These calculated values have been blurred a little, so none is exact

At the approximate HSE06 level, the Li_Zn-Li_Zn complex in InGaZnO4 [P2/m] (an ordered alloy) (remark: the host may rearrange around Li_Zn–Li_Zn(0)) shows a pair binding energy at total charge 0 of 0.31 eV.
At the approximate HSE06 level, one C atom in place of a host S atom next to a single Re atom replacing W in bulk 2H-WS2 (remark: the donor level of Re_W is probably too deep) shows a binding energy (positive if they attract) (Fermi level at the valence band's top) of 0.13 eV.
At the approximate HSE06 level, the Al_Si-H_i pair in orthorhombic Si2N2O shows a binding energy of the pair in charge state 0 of 1.59 eV.
At the approximate HSE06 level, the N-on-O substitution directly beside the O vacancy in anatase TiO2 [I41/amd] (remark: N_O–v_O(+7) may not be converged; a level of N_O–v_O may be missing) shows a reaction energy gain for N_O(+5) + v_O(+2) → N_O–v_O(+7) of -0.52 eV.
According to approximate HSE06, the Zr_Hf substitutional defect adjacent to an interstitial O atom in polar orthorhombic HfO2 has a binding energy (positive if they attract) (Zr_Hf(0) + O_i(0) → Zr_Hf–O_i(0)) of -0.03 eV.
According to approximate HSE06, a nearest-neighbor pair of an extra, interstitial F atom and substitutional Ga on the Ge sublattice in germanium has a neutral complex dissociation energy of 0.48 eV.
At the approximate HSE06 level, B on Ga's site next to C on N's site in wurtzite GaN shows a binding energy of the complex formed via B_Ga(0) + C_N(0) → B_Ga–C_N(0) of 0.26 eV.
At the approximate HSE06 level, Be at the Si position next to vanadium at the Si position in 4H-SiC shows a pair binding energy (energy released on pairing) for Be_Si′ + vanadium_Si× ⇌ (Be_Si-vanadium_Si)′ of 1.02 eV.
At the approximate HSE06 level, substitutional aluminum on the silicon sublattice paired with nitrogen in place of one oxygen atom in hafnon, HfSiO4 (remark: the host may rearrange around Al_Si–N_O(+2)) shows a stabilization energy of the pair in Al_Si(0) + N_O(+2) → Al_Si–N_O(+2) of 3.31 eV.
At the approximate HSE06 level, a complex of germanium at an yttrium site and a vacant oxygen site in cubic Y2O3 (remark: some electrons of Ge_Y(-3) may be the host's own) shows a binding energy (positive if they attract) (Ge_Y(-3) + v_O(0) → Ge_Y–v_O(-3)) of 1.57 eV.
According to approximate HSE06, one Ge atom in place of a host Si atom and a single O vacancy side by side in α-quartz SiO2 (remark: Ge_Si–v_O(+2) may not be converged) has a binding energy for Ge_Si(0) + v_O(+2) → Ge_Si–v_O(+2) of 0.4 eV.
According to approximate HSE06, the H_i defect in the first coordination shell of the N interstitial in Si-I has a binding energy, neutral complex from neutral partners of 2.53 eV.
At the approximate HSE06 level, a complex of Zn at a Ga site and substitutional Zn on the Ga sublattice in zinc-blende GaSb [F-43m] shows a complex binding energy for total charge -2 of 0.07 eV.
According to approximate HSE06, the nearest-neighbour pair of a vacancy on the N sublattice and the C-on-N substitution in β-Si3N4 [P63/m] has an energy released by the reaction C_N(-1) + v_N(+1) → C_N–v_N(0) of 1.18 eV.
According to approximate HSE06, the Cl_Te-Ga_Cd complex in zinc-blende CdTe has a complex binding energy with E_F at the conduction band's bottom of 0.66 eV.
At the approximate HSE06 level, the Sn_Zn-V_O complex in B4 ZnO shows a defect-pair binding energy for Sn_Zn(+2) + v_O(0) → Sn_Zn–v_O(+2) of 1.12 eV.
According to approximate HSE06, the nearest-neighbour pair of a single N atom replacing O and the Sr_Zr substitutional defect in monoclinic ZrO2 (remark: N_O–Sr_Zr(+5) may not be converged; the host may rearrange around Sr_Zr(+2)) has a Fermi-level-dependent binding energy at the host's own trapped hole's level of 0.42 eV.
At the approximate HSE06 level, the Y_Zr-H_i complex in HfZrO4 [Pc] (an ordered alloy) shows a neutral binding energy of 5.13 eV.
At the approximate HSE06 level, carbon at an oxygen site paired with magnesium substituting for aluminum in α-Al2O3 shows a binding energy of the pair in charge state +1 of 1.27 eV.
At the approximate HSE06 level, the Ge_La-Si_La complex in hexagonal La2O3 (remark: some electrons of Ge_La–Si_La(-4) may be the host's own; Ge_La–Si_La(-4) may not be converged; the host may rearrange around Ge_La–Si_La(-4)) shows a binding energy evaluated at the conduction band's bottom of -0.71 eV.
According to approximate HSE06, one N atom in place of a host O atom next to the N_O substitutional defect in rutile SnO2 has an energy gain upon N_O(0) + N_O(+3) → N_O–N_O(+3) of 3.35 eV.
At the approximate HSE06 level, the first-neighbour pair formed by an empty Ga lattice site and the Zr_Ga substitutional defect in β-Ga2O3 (remark: Zr_Ga–v_Ga can rearrange into a lower defect; the host may rearrange around v_Ga(-2); v_Ga can rearrange into a lower defect) shows a binding energy (Fermi level at mid-gap) of 1.55 eV.
At the approximate HSE06 level, a nearest-neighbor pair of S at a N site and O at a N site in BN [F-43m] shows an association energy for O_N(-1) + S_N(+1) → O_N–S_N(0) of 1.37 eV.
According to approximate HSE06, N on O's site next to Si on Sc's site in cubic Sc2O3 [Ia-3] has a binding energy associated with N_O(+1) + Si_Sc(+1) → N_O–Si_Sc(+2) of 0.86 eV.